SrCuAs(10-12) with an AgBr(100) overlayer, coincidence cell 2 was studied in ML-r²SCAN+rVV10 with HSE06 band edges, where its valence offset (film less substrate) equals -1.92 eV.